Estimated by a model fitted to DFT

Q: What does estimated r²SCAN+rVV10 give for orthorhombic Cu3Ge(001) on tetragonal LaOF(001) (remark: this method failed a lab check: work of separation)?
A: The work of separation is 0.74 J/m².